Neither calculated nor measured, every value below is a machine-learned model's estimate of what the named method would find. Some random noise has been added.

The interface segregation energy (lowest-energy interface site minus semiconductor bulk site) obtained with ML-r2SCAN for a substitutional Mg atom at the boundary between Si(111) and a film of Pt (remark: an idealized interface) is -5.0 eV.
What does ML-r2SCAN give for the segregation energy per dopant atom of a single C interstitial where VSi2 meets Ge(111) (remark: an idealized interface)? -3.6 eV.
Using ML-r2SCAN, we find that the segregation energy (negative when the best interface site is more stable than a site inside the semiconductor) for one As atom in place of a host Si atom at the junction of Ti3Sb and Si(001) (remark: an idealized interface) is -1.1 eV.
ML-r2SCAN | substitutional Bi on the Ge site sitting between the amorphous Sc0.9Si0.1O1.55 film and the Ge(001) surface (remark: an idealized interface; a learned potential made the glass) | interfacial segregation energy | 0.2 eV
The ML-r2SCAN prediction for the dopant segregation energy of Se on a host lattice site sitting between the Mo3Si (A15) film and the Si(110) surface (remark: an idealized interface) is about -1.98 eV.
For the segregation energy (dopant energy at the best interface site minus that inside the semiconductor) for a single Te atom replacing Si where amorphous Ta0.7Ga0.3O2.2 meets Si(001) (remark: an idealized interface; a learned potential made the glass), the ML-r2SCAN value is -0.55 eV.
In this work, the dopant segregation energy for the Pt5Ga3 (relaxed from COD 1523253)/Ge(001) heterointerface hosting a single S atom replacing Ge (remark: an idealized interface) at the ML-r2SCAN level is about -2.3 eV.
For Hf2Ga on SiGe(001) with Se at a site normally held by Si at the interface (remark: an idealized interface), the ML-r2SCAN best-site segregation energy is -3.2 eV.
For a system consisting of an interstitial Cl atom sitting between the Ti5Si3 film and the SiGe(001) surface (remark: an idealized interface), the ML-r2SCAN bulk-to-interface transfer energy (dopant energy at the best interface site minus that in the semiconductor) is -3.2 eV.
